# Output of a DFT surrogate for materials that may not exist (not first-principles results)

According to ML-r2SCAN, Ni3Sr3Si (space group C2/m, #12) has a bare plasma frequency ωpl of 2.5 eV. According to ML-r²SCAN+rVV10, Mg2BiSe3F (space group C2/m, #12) has a hole effective mass of 0.5 m_0. At the ML-HSE06 level, LuAgRb2F6 (space group P21/c, #14) shows an electronic dielectric constant of 2.2. According to ML-r2SCAN, Ta2Ir2AlSb (space group I-42d) has a hole effective mass of 0.7 m_0.